Estimates from a network trained on simulations.

| compound | space group | functional | remark | minimum lattice thermal conductivity [W/(m K)] |
|---|---|---|---|---|
| titanium germanide (TiGe) | P2$_1$3 | ML-r2SCAN meta-GGA | probably metallic, and in good metals electrons carry most of the heat | 1.1 |